* melt-quenched amorphous (Al2O3)0.78(Ta2O5)0.22: ML-r2SCAN with HSE06's shift (remark: a learned potential made the glass; this method failed a lab check) estimated Tauc band gap 5.1 eV
* amorphous Fe29Co45B14Al12: ML-r²SCAN (remark: a learned potential made the glass) formation energy 0.0 eV per atom
* Ni2TaScSe3 (Fmm2, No. 42): ML-r2SCAN+rVV10 K0 87 GPa
* bilayer NiCl2O8: ML-r2SCAN+rVV10 (remark: this method failed a lab check) work of separation W_sep 0.19 J m-2
* Fm-3m CaS(100) on Pmc21 AlGaN2(100) [wurtzite (11-20)]: ML-r2SCAN+rVV10 with HSE06 band edges VBO (film − the substrate) 0.2 eV
* CdCu3S4 (I-42m, No. 121), neutral vacancy on the Cu sublattice, in the copper-rich limit: ML-r²SCAN defect formation enthalpy ΔHf 1.9 eV
* Na2HgSiTe4 (I-42m): ML-r²SCAN high-frequency dielectric constant ε∞ (r2SCAN) 8
* Ga2Au5MgCa (P4/mmm, No. 123): ML-r²SCAN bare plasma frequency ωpl 6.2 eV